Sc3B21Sb20As4 (C2/c), (110) facet
functional: ML-r2SCAN
surface energy γ: 0.92 J m⁻²

CuZr4Se8 (F-43m)
functional: ML-HSE06
predicted band gap Eg: 0.00 eV

Rb2TlInSe4 (I-42m), antisite Tl on the In sublattice, growth conditions giving the lowest defect formation energy
functional: ML-r2SCAN with HSE06 band edges
remark: further charges may be stable
formation energy with the Fermi level at midgap: -0.03 eV

a-S0.66Ga0.29Te0.05
functional: ML-r2SCAN+rVV10
remark: a learned potential made the glass
ΔE_form: -0.41 eV per atom

a-Si0.76Mg0.21Ti0.03Ox
functional: ML-r2SCAN
remark: a learned potential made the glass
energy of formation per atom: -2.91 eV per atom

NbSn2 on AlSb(001)
functional: ML-r2SCAN with HSE06 band edges
remark: this method failed a lab check
Schottky barrier to the conduction band: 1.02 eV

amorphous La63Hf37 oxynitride with 24% N
functional: ML-r2SCAN+rVV10
remark: a learned potential made the glass
ρ: 7.34 g/cm3

TaZr3Te8 (Cm)
functional: ML-HSE06
predicted band gap Eg: 0.00 eV

Ia-3 In2O3(100) on P63/mmc Na3As(10-11)
functional: ML-r2SCAN+rVV10
remark: this method failed a lab check
interfacial work of separation: 1.91 J m⁻²

Zn3BeSe4 (P-43m), Li dopant on a Zn site
functional: ML-r2SCAN with HSE06 band edges
remark: further charges may be stable
(-1/0) defect level above the top of the valence band: 0.19 eV

Li/GaN(0001)
functional: ML-r2SCAN
interfacial energy: 0.24 J m⁻²

Ra2CaSeO6 (C2/m)
functional: ML-r2SCAN
static relative permittivity: 16.6

KBaSb (P-62m)
functional: ML-r2SCAN+rVV10
hole effective mass: 0.62 m₀

a-Se0.52In0.48
functional: ML-r2SCAN+rVV10
remark: a learned potential made the glass
ρ: 5.79 g/cm3

Sb(HSeO3)(SeO3) (Cc), H vacancy
functional: ML-HSE06
remark: further charges may be stable
(-1/0) defect level above the top of the valence band: 1.29 eV

amorphous silicon hafnium oxynitride (Si0.62Hf0.38O1.333N0.444)
functional: ML-r2SCAN+rVV10
remark: a learned potential made the glass
Young modulus: 117 GPa

La2Sc3 (Cmce), (010) surface
functional: an ML model of the study of adsorption in HSE06 (starting from r2SCAN's structures)
adsorption energy E_ads of H at the HSE06 level: -0.97 eV

BaSb2O6 (P-31m), W dopant on a Sb site
functional: ML-r2SCAN with HSE06 band edges
remark: further charges may be stable
(0/+1) defect level above the top of the valence band: 3.63 eV

ordered Mg0.8Zn0.2S (R3m), antisite Zn on the Mg sublattice
functional: ML-HSE06
remark: further charges may be stable
(0/+1) defect level above the top of the valence band: 0.09 eV

SnW2O6 (C2/c), O migration by the vacancy mechanism, charge: -2, path: the easiest
functional: ML-HSE06 on a learned potential's paths
migration energy barrier: 0.97 eV

V(100) on top of BiOBr(001)
functional: ML-r2SCAN+rVV10 with HSE06 band edges
remark: this method failed a lab check
Schottky barrier to the conduction band: -0.51 eV

Sc3Pt (Cmcm), neutral Sc vacancy, Sc-rich
functional: ML-r2SCAN
formation energy: 1.91 eV

Cu3NiO4 (P-1)
functional: ML-r2SCAN+U
predicted band gap Eg: 1.05 eV

CaMoO4(001) on top of Cu3TaS4(100)
functional: ML-r2SCAN+rVV10 with HSE06 band edges
barrier height for holes going from CaMoO4 to Cu3TaS4: -2.86 eV